Machine-learning estimates, not calculations

Task: estimate the ML-HSE06 result for the O interstitial in the first coordination shell of the Re_Al substitutional defect in rhombohedral LaAlO3 (R-3c).
Answer: association energy for Re_Al(+1) + O_i(0) → Re_Al–O_i(+1) 0.78 eV

Q: What does ML-predicted HSE06 give for the Co interstitial paired with the As-on-O substitution at nearest-neighbour distance in β-Ga2O3 (remark: shallow levels aren't counted)?
A: The thermodynamic charge transition level (+7/+5) from the valence band is 0.53 eV.